Estimated by a model fitted to DFT

[ML-r²SCAN+rVV10] Ta2Ni(101)/SrCO3(001) interface (remark: this method failed a lab check: work of separation): work of separation = 1.38 J/m²
[ML-r²SCAN+rVV10] cubic CdS(110)/Ba2In2O5(100) interface: work of separation = 1.76 J/m²
[ML-r²SCAN+rVV10] Al3Sc(111) on a B-terminated MgB2(10−14) (aluminium diboride structure) substrate (remark: this method has passed no lab check, and failed one on pairs that react): work of separation = 1.94 J/m²
[ML-r²SCAN+rVV10] P3112 V6C5(0001) on P63/mmc Ta2AlC(0001): work of separation = 6.48 J/m²
[ML-r²SCAN+rVV10] NiSb2(101)/NbRuSb(100) interface (remark: this method failed a lab check: work of separation): work of separation = 2.17 J/m²
[ML-r²SCAN+rVV10] Nb2GaC(0001)/Pt3Ge(101) interface: work of separation = 5.06 J/m²
[ML-r²SCAN+rVV10] Pnma Co2Si(001) on I-42d SiO2(001) (remark: this method failed a lab check: work of separation): work of separation = 1.86 J/m²
[ML-r²SCAN+rVV10] Ru7B3(0001)/UO2F2(0001) interface (remark: this method failed a lab check: work of separation): work of separation = 1.19 J/m²